# ML estimates

We ran ML-DD-RSH-CAM on the Zn interstitial in monoclinic calcium thiocyanate (C2/c, monoclinic) (remark: further charges may be stable) and found that its (0/+) CTL above the VBM is 3.0 eV.

We ran ML-HSE06 on Ce on Mg's site in Ca2Mg2GeSi (P4mm) (remark: further charges may be stable) and found that its (0/+) CTL above the VBM is 0.3 eV.

We ran ML-HSE06 on interstitial Sn in SnIrSe (Pbca) (remark: further charges may be stable) and found that its (0/+) CTL above the VBM is 0.9 eV.

We ran ML-HSE06 on Nb at the Sn position in orthorhombic tin dioxide (Pbcn, orthorhombic) (remark: further charges may be stable) and found that its (0/+) CTL above the VBM is 3.1 eV.